Surrogate-model predictions for materials that may not exist

According to ML-DFT (r2SCAN), MnCo3Ni4Ge4 (space group P-3m1) has an absolute spin polarisation at the Fermi level of 0 %.
According to ML-DFT (r2SCAN), Sc4CaFe2Ni (space group I4/mmm) has an absolute spin polarisation at the Fermi level of 18 %.